Surrogate-model predictions

[ML-hybrid DFT (HSE06)] α-tin(II) oxide (P4/nmm), Cu_{Sn}-La_{Sn} (remark: shallow levels aren't counted): charge-state transition level (0/-2) referenced to the VBM = 0.6 eV
[ML-estimated hybrid DFT (HSE06)] HfZrO4 (hafnium zirconate) (Pc), P_{Zr}-Cu_{i}, modeled as an ordered alloy (remark: shallow levels aren't counted): charge-state transition level (0/-2) referenced to the VBM = 4.65 eV
[ML-hybrid DFT (HSE06)] diamond cubic elemental silicon (Fd-3m), substitutional Bi complexed with the vanadium interstitial: complex binding energy (n-type limit, E_F = E_c, > 0 is attractive) = 0.55 eV
[ML-DFT (r2SCAN)] α-quartz silicon(IV) oxide, vacancy-assisted diffusion of substitutional Se on O sites, q=+2: migration barrier = 3.83 eV
[estimated hybrid DFT (HSE06)] HfO2 (Pca21), P on Hf's site next to Si on Hf's site (remark: shallow levels aren't counted): charge-state transition level (-3/-5) under the CBM = 0.67 eV
[surrogate hybrid DFT (HSE06)] 4H-carborundum, Nb_{i} diffusion, q=+1: migration barrier = 3.02 eV
[ML-hybrid DFT (HSE06)] fluorite ceric oxide, C_{O}-C_{i} (remark: shallow levels aren't counted): charge-state transition level (+8/+4) referenced to the VBM = 1.43 eV
[ML-estimated hybrid DFT (HSE06)] h-boron nitride, Cd_{B}-v_{B}: complex binding energy (Cd_{B}^{×} + v_{B}^{×} ⇌ (Cd_{B}-v_{B})^{×}, > 0 is attractive) = 3.85 eV
[surrogate hybrid DFT (HSE06)] A-lanthanum sesquioxide, F-for-O substitution complexed with the vanadium interstitial (remark: shallow levels aren't counted): charge-state transition level (-2/-3) referenced to the VBM = 5.3 eV
[estimated hybrid DFT (HSE06)] HfSiO4 (hafnium(IV) silicate) (I41/amd), Re_{Hf}-v_{O} (remark: shallow levels aren't counted): charge-state transition level (-1/-2) referenced to the VBM = 5.75 eV
[ML-hybrid DFT (HSE06)] bixbyite diindium trioxide, Fe_{In}-Mo_{In}: complex binding energy (E_F = E_v + E_g/2, > 0 is attractive) = 0.25 eV
[ML-estimated hybrid DFT (HSE06)] MgO (Fm-3m), F on O's site next to P on O's site (remark: shallow levels aren't counted): charge-state transition level (+4/+2) referenced to the VBM = 0.77 eV
[ML-estimated hybrid DFT (HSE06)] C (Fd-3m), Ga on C's site next to interstitial Cl: complex binding energy (Ga_{C}′ + Cl_{i}^{•} ⇌ (Ga_{C}-Cl_{i})^{×}, > 0 is attractive) = 2.01 eV
[surrogate hybrid DFT (HSE06)] θ-aluminum(III) oxide, B_{Al}-Y_{Al} (remark: shallow levels aren't counted): charge-state transition level (0/-2) referenced to the VBM = 6.56 eV
[ML-estimated hybrid DFT (HSE06)] wurtzite aluminium nitride, Mn_{Al}-Ta_{Al} (remark: shallow levels aren't counted): charge-state transition level (+1/0) referenced to the VBM = 3.92 eV
[ML-estimated hybrid DFT (HSE06)] InGaZnO4 (indium gallium zinc oxide) (P2/m), Nb_{Zn}-Sb_{Zn}, modeled as an ordered alloy: complex binding energy (Nb_{Zn}^{•••} + Sb_{Zn}^{•••} ⇌ (Nb_{Zn}-Sb_{Zn})^{••••••}, > 0 is attractive) = -2.07 eV
[surrogate hybrid DFT (HSE06)] monoclinic ZrO2 (P21/c), Mg on Zr's site next to P on O's site: complex binding energy (Mg_{Zr}′′ + P_{O}^{•••••} ⇌ (Mg_{Zr}-P_{O})^{•••}, > 0 is attractive) = 3.84 eV
[surrogate hybrid DFT (HSE06)] Si2N2O (Cmc21), Be on Si's site next to interstitial K: complex binding energy (Be_{Si}′ + K_{i}^{•} ⇌ (Be_{Si}-K_{i})^{×}, > 0 is attractive) = 1.59 eV
[estimated hybrid DFT (HSE06)] zincblende indium monophosphide, Ga_{P}-Mg_{In} (remark: shallow levels aren't counted): charge-state transition level (+3/+1) referenced to the VBM = 0.39 eV
[ML-hybrid DFT (HSE06)] wurtzite GaN (P63mc), Hf on Ga's site next to La on Ga's site: complex binding energy (Hf_{Ga}^{•} + La_{Ga}^{×} ⇌ (Hf_{Ga}-La_{Ga})^{•}, > 0 is attractive) = 0.12 eV
[ML-hybrid DFT (HSE06)] wurtzite zinc monoxide, Ca_{Zn}-Fe_{Zn} (remark: shallow levels aren't counted): charge-state transition level (+1/0) under the CBM = 0.69 eV
[ML-estimated hybrid DFT (HSE06)] zinc-blende SiGe (F-43m), B on Ge's site next to interstitial Be, an ordered alloy: complex binding energy (E_F = E_v + E_g/2, > 0 is attractive) = 0.52 eV
[surrogate hybrid DFT (HSE06)] CuAu-I ordered InGaAs2, Fe_{In}-Zn_{Ga}, modeled as an ordered alloy: complex binding energy (Fe_{In}^{×} + Zn_{Ga}′ + h⁺ ⇌ (Fe_{In}-Zn_{Ga})^{×}, > 0 is attractive) = 0.16 eV
[estimated hybrid DFT (HSE06)] quartz-type germanium(IV) oxide, Li_{Ge}-Lu_{Ge}: complex binding energy (Li_{Ge}′ + Lu_{Ge}^{×} ⇌ (Li_{Ge}-Lu_{Ge})′, > 0 is attractive) = 2.38 eV